Estimates, from a fitted model

For each compound: ML-estimated bulk modulus [gigapascals]; ML-estimated room-temperature thermal conductivity [W/(m K)]
germanium monoxide 39.6 6.4
ordered Hf0.5Zr0.5SiO4 234 9.9
Zr3HgSe7 52 1.03
BiCu2O5 102 3.47
lanthanum iron garnet (La3Fe5O12) 143 4.71
O0.2S0.8 9.3 2.38
Al0.52Fe0.48O2H 145 6.4
Im-3m Ti0.07V0.93 161 18.2
In0.992La0.008As0.994P0.006Se4 21.0 1.10
Fe3ON3 119 10.5
MgGeP2 71 21.5
Na14Cr2P8O 32.5 1.67
YbSeBr 28.0 1.73
Hg4OH6 17.1 1.57
LaRu2Se2 103 7.1
BeAl2PbSe5 39.4 0.96